Values estimated by a neural network for real and hypothetical materials (not simulated directly)

| compound | symmetry | system | theory | remark | result |
|---|---|---|---|---|---|
| W host with Sn solute at T = 700 K | - | - | ML-r2SCAN meta-GGA | - | segregation free energy at grain boundaries (ΔF_seg) -1.54 eV |
| P63/mmc Mg(0001) on P42/mnm TiO2(110), fit 2 | - | - | ML-r²SCAN+rVV10 with HSE06 band edges | this method failed a lab check | n-type Schottky barrier height 0.37 eV |
| interface between La3W and a-ZrO2 | - | - | ML-r2SCAN meta-GGA | a learned potential made the glass | unrelaxed work of separation 3.56 J/m^2 |
| Y3AuN | Cmcm | - | ML-r2SCAN meta-GGA | - | predicted E_gap 0.00 eV |
| Mg4NiO5 | C2/m | - | ML-r²SCAN+U and HSE06 | - | static ε_r 10.0 |
| film of Pt(111) on Mo-terminated Mo3Si(110) (A15 structure) | - | - | ML-r²SCAN+rVV10 | this method failed a lab check | ideal work of separation 5.15 J/m^2 |
| interface between Mg3La and a-Al2O3 | - | - | ML-r2SCAN meta-GGA | a learned potential made the glass; this method failed a lab check | effective work function (EWF) 3.38 eV |
| amorphous Ga0.65Sc0.28Y0.07O1.348N0.101 | - | - | an ML model of a learned potential | - | density (d) 4.29 g/cm^3 |
| amorphous In25Ge44Te5Se26 (at.%) | - | - | ML-r²SCAN+rVV10 | a learned potential made the glass | Young's modulus 46.9 GPa |
| F-43m InAs(110) on P42/mnm Bi2MgO6(100) | - | - | ML-r²SCAN+rVV10 with HSE06 band edges | - | valence band lineup (InAs measured from Bi2MgO6) 1.64 eV |
| BeGeAs2 | I-42d | (110) surface plane, from the bulk band edges | ML-HSE06 hybrid DFT | - | VBM depth below vacuum 5.35 eV |
| Co host with Br solute at T = 400 K | - | - | ML-r2SCAN meta-GGA | - | segregation free energy at grain boundaries (ΔF_seg) -1.27 eV |